Surrogate-model predictions

When a cubic BaSnO$_3$(100)/cubic PbS(110) stack is calculated with surrogate r2SCAN+rVV10, the ideal work of separation is 1.1 J/m^2.
We ran surrogate r2SCAN+rVV10 on La(111)/HfSi(111) (remark: this method has passed no lab check, and failed one on pairs that react) and found that its ideal work of separation is 2.5 J/m^2.
We ran surrogate r2SCAN+rVV10 on an AuCu3-type TmIn$_3$(110)/monoclinic BiS$_2$(110) stack (remark: this method failed a lab check: work of separation) and found that its ideal work of separation is 1.7 J/m^2.
We ran surrogate r2SCAN+rVV10 on Co(0001)/Sr-terminated SrZrO$_3$(101) (remark: this method failed a lab check: a work of adhesion's change between two substrates) and found that its ideal work of separation is 1.4 J/m^2.
When I4/mcm CoSn2(100) on Pna21 ZnCl2(100) is calculated with surrogate r2SCAN+rVV10 (remark: this method failed a lab check: work of separation), the ideal work of separation is 0.5 J/m^2.
We ran surrogate r2SCAN+rVV10 on a tetragonal Zr$_2$Si(001)/tetragonal V$_8$N(100) stack and found that its ideal work of separation is 4.3 J/m^2.
We ran surrogate r2SCAN+rVV10 on a cubic TmAu(100)/M'-GdTaO$_4$(11$\bar{1}$) stack (remark: this method failed a lab check: work of separation) and found that its ideal work of separation is 2 J/m^2.
We ran surrogate r2SCAN+rVV10 on a rhombohedral NiCl$_2$(0001)/tetragonal LuVO$_4$(100) stack and found that its ideal work of separation is 0.3 J/m^2.